The reference value for the ML-estimated nanoindentation hardness of Ti0.1V0.9C (Fm-3m, cubic) is 32.5 GPa.
It is known that Au4Si7 has an ML-estimated Vickers hardness of 9.3 gigapascals.
The accepted ML-estimated hardness of CaPd2Si1.8Ge0.2 [I4/mmm, tetragonal] is 11 GPa.